Calculated results with some random noise added

When a Pt–Sn defect pair (Pt_Si–Sn_Si) in diamond cubic Si is calculated with approximate hybrid DFT (HSE06), the charge-state transition level (+/0) referenced to the VBM is 0.04 eV.